# Surrogate-model predictions for known or invented materials (not first-principles results)

ML-r2SCAN run on Nb4BO5 (C2/m) finished: formation energy = -2.23 eV/atom
ML-r2SCAN run on Ca2SrN2 (P-3m1) finished: hole mass = 1.91 m_e
ML-r2SCAN with HSE06 band edges run on TaPt3 on top of c-BN (110) (remark: this method failed a lab check) finished: electron barrier = 3.07 eV
ML-r2SCAN run on (0001) Bi surface (R-3m) finished: work function = 4.01 eV
ML-r2SCAN run on Ga2W2TiC4 (Immm), neutral vacant gallium site (VGa), Ga-rich finished: formation energy = 0.01 eV
ML-r2SCAN run on (0 0 1) La5Si3N9 surface (Cmce) finished: surface energy = 1.44 J/m2
ML-r2SCAN run on FeAsO4 (Cmcm), (112) surface finished: ionization energy = 7.71 eV
ML-r2SCAN run on PtAl2 on Ge(110) finished: interface energy = 0.92 J/m²